ML-r2SCAN+rVV10 predicts that zinc gallium antimonide (ZnGaSb) in Pnma (remark: without LO-TO splitting) has a maximum zone-center phonon frequency (no LO-TO splitting) of 206 cm-1. ML-PBE0 gives TiBa2GeO6 in Fm-3m (remark: without LO-TO splitting) a maximum zone-center phonon frequency (no LO-TO splitting) of 729 cm-1. ML-r2SCAN+rVV10 gives MgBe3TeSe3 in P63mc (remark: without LO-TO splitting) a maximum zone-center phonon frequency (no LO-TO splitting) of 546 cm-1. ML-r2SCAN+rVV10 gives lutetium hafnium tin sulfide (Lu2HfSnS6) in C2/m (remark: without LO-TO splitting) a maximum zone-center phonon frequency (no LO-TO splitting) of 324 cm-1.